crystal	space group	method	remark	result
CaPdRhAl2	I-42m, #121	ML-DFT-HSE06	-	estimated band gap 0.00 eV
RhGa deposited on N-terminated diamond (111)	-	ML-r2SCAN with HSE06 band edges	this method failed a lab check	electron barrier 0.72 eV
amorphous Zr62Ta19Al19 oxide	-	ML-r2SCAN+rVV10	a learned potential made the glass	Young's modulus 133 GPa
MgSiAs2	I-42d, #122	ML-r2SCANh	-	static dielectric constant 10.4
Ce6PaTe12	R-3, #148	ML-r2SCAN+U	-	formation energy -1.60 eV/atom
PtAl (100) on CaZnF4 (101)	-	ML-r2SCAN+rVV10 with HSE06 band edges	this method failed a lab check	electron barrier 2.06 eV
Ir2Cu2Be3Si	Pn-3m, #224	ML-DFT-r2SCAN	-	estimated band gap 0.00 eV
Mg6Fe16Ge7	Fm-3m	ML-r2SCAN, quasi-harmonic to first order	-	mean linear thermal expansion at 300 K by r2SCAN 12.2 10⁻⁶/K
Ti4Bi4AsSe4	P-1, #2	ML-DFT-HSE06	-	estimated band gap 0.00 eV
zinc-blende SnSi	-	ML-r2SCAN, without spin-orbit coupling, over all directions	-	electron effective mass 0.220 m_e
AuSbS	Pnma	ML-DFT-r2SCAN	-	estimated band gap 0.04 eV
Ru2LaMn3O7	Pmmm, #47	ML-r2SCAN, quasi-harmonic to first order	-	mean linear thermal expansion at 300 K by r2SCAN 9.0 10⁻⁶/K